# Surrogate-model predictions for possibly hypothetical materials

Task: estimate the ML-r²SCAN result for dilute-limit Ag incorporation in Mn (space group P4132).
Answer: enthalpy of dissolution of the solute from its elemental form 0.52 eV

Q: What does ML-r²SCAN give for dilute-limit Sr incorporation in face-centered tetragonal In?
A: The enthalpy of dissolution of the solute from its elemental form is -1.43 eV.

Task: estimate the ML-r²SCAN result for dilute-limit Si incorporation in Rh (space group P63/mmc).
Answer: enthalpy of dissolution of the solute from its elemental form -1.60 eV

Q: What does ML-r²SCAN give for dilute-limit Sb incorporation in Al?
A: The enthalpy of dissolution of the solute from its elemental form is 1.37 eV.

Task: estimate the ML-r2SCAN+rVV10 result for a dilute Pt solute in Bi (space group C2/m).
Answer: enthalpy of dissolution of the solute from its elemental form 0.30 eV

Q: What does ML-r²SCAN give for dilute-limit Sc incorporation in Hf (space group P63/mmc)?
A: The enthalpy of dissolution of the solute from its elemental form is 0.02 eV.

Task: estimate the ML-r²SCAN result for a dilute S solute in Pt (space group Fm-3m).
Answer: enthalpy of dissolution of the solute from its elemental form 1.76 eV

Task: estimate the ML-r²SCAN result for dilute-limit Si incorporation in Ni.
Answer: enthalpy of dissolution of the solute from its elemental form -1.53 eV

Task: estimate the ML-r²SCAN result for dilute-limit Sr incorporation in Ir (space group Fm-3m).
Answer: enthalpy of dissolution of the solute from its elemental form 3.53 eV

Q: What does ML-r²SCAN give for dilute-limit Au incorporation in La (space group P63/mmc)?
A: The enthalpy of dissolution of the solute from its elemental form is -1.01 eV.

Task: estimate the ML-r²SCAN result for dilute-limit Ge incorporation in W.
Answer: enthalpy of dissolution of the solute from its elemental form 1.20 eV

Task: estimate the ML-r2SCAN+rVV10 result for dilute-limit Cu incorporation in Sb (space group R-3m).
Answer: enthalpy of dissolution of the solute from its elemental form 1.14 eV

Task: estimate the ML-r²SCAN result for dilute-limit Mn incorporation in Nb.
Answer: enthalpy of dissolution of the solute from its elemental form 0.19 eV

Q: What does ML-r²SCAN give for dilute-limit Ga incorporation in Au (space group P63/mmc)?
A: The enthalpy of dissolution of the solute from its elemental form is -0.30 eV.